## AgNpSc2 (P4/mmm, No. 123)
ML-r²SCAN results
wavelength of the dip in R(λ): 502 nm

## CuO6PtS (P312, No. 149), 300 K
ML-r²SCAN results
thermal-conductivity-weighted median phonon lifetime: 9 ps